Wherever a method is named below, the value is a machine-learned estimate of what it would give, not a calculation or measurement. Some random noise has been added.

For the complex formed by F in an interstitial position and vanadium in an interstitial position in zinc-blende Si$_{0.5}$Ge$_{0.5}$ (F$\bar{4}$3m, an ordered alloy), the estimated HSE06 binding energy of the complex for neutral pair from neutral constituents (positive = bound) is 1.03 eV.
Q: What is the estimated HSE06 E$_{bind}$ (neutral defects, energy cost of separating the pair) for Cd on Si's site next to interstitial Zr in diamond cubic Si (Fd-3m)? A: 2.57 eV.
For reference, the estimated HSE06 binding energy (positive if they attract) (between neutral defects) for Ru on Si's site next to interstitial Al in zinc-blende SiGe (F-43m, an ordered alloy) is 2.2 eV.
Note on the complex formed by a substitutional aluminum dopant and a substitutional sodium dopant in diamond-cubic Ge (Fd-3m, #227): pair binding energy for neutral defects (isolated defects minus complex) with estimated HSE06 is 0.98 eV.
